Machine-learning estimates, not calculations

{"formula": "SiC", "sg": "F-43m", "case": "hafnium migration by the vacancy mechanism, 3C, on C's site, paired with a vacancy of C, charge 0", "xc": "estimated r2SCAN", "migration energy [eV]": 5.41}
{"formula": "HfO2", "case": "vacancy-assisted B on Hf sites (with V_Hf) carrying total charge -5, monoclinic", "xc": "surrogate r2SCAN", "activation energy for migration [eV]": 2.31}
{"formula": "TiO2", "sg": "I41/amd", "case": "P interstitial in charge state +3, anatase", "xc": "ML-r2SCAN", "activation energy for migration [eV]": 1.68}
{"formula": "In2O3", "sg": "Ia-3", "case": "interstitial I atoms carrying total charge +3, bixbyite", "xc": "ML-HSE06", "migration enthalpy [eV]": 1.56}
{"formula": "SrTiO3", "case": "interstitial P atoms [-1], tetragonal", "xc": "ML-estimated HSE06", "kinetic barrier to long-range diffusion [eV]": 1.25}
{"formula": "ZnO", "case": "In interstitial [+3], wurtzite", "xc": "ML-estimated r2SCAN", "migration energy [eV]": 1.09}
{"formula": "rhombohedral YOF", "case": "interstitially diffusing Ar in the 0 charge state", "xc": "ML-r2SCAN", "activation energy for migration [eV]": 1.27}
{"formula": "zincblende zinc monosulfide", "sg": "F-43m", "case": "diffusion of interstitial vanadium, doubly positive", "xc": "estimated r²SCAN", "migration barrier [eV]": 1.27}
{"formula": "CaF2", "case": "Se_F bound to a nearest-neighbour F vacancy carrying total charge -2, fluorite-type", "xc": "ML-estimated HSE06", "migration barrier [eV]": 2.93}
{"formula": "La2O3", "sg": "P-3m1", "case": "Se migration by the interstitial mechanism, hexagonal, charge +6", "xc": "ML-estimated r2SCAN", "kinetic barrier to long-range diffusion [eV]": 2.01}
{"formula": "tetragonal tin dioxide (SnO2)", "sg": "#136", "case": "interstitial vanadium diffusion, rutile, q=+2", "xc": "ML-predicted DFT-r2SCAN", "migration barrier [eV]": 1.01}
{"formula": "zinc-blende GaP", "case": "diffusing As interstitials carrying total charge +1", "xc": "ML-estimated HSE06", "migration energy [eV]": 0.68}
{"formula": "ZnSe", "case": "vacancy-assisted Sc on Zn sites (with V_Zn), q = -1, zinc-blende", "xc": "ML-predicted r2SCAN", "migration barrier [eV]": 1.46}
{"formula": "ZrO2", "case": "Si_Zr–V_Zr complex [-4], tetragonal", "xc": "surrogate r2SCAN", "migration barrier [eV]": 3.23}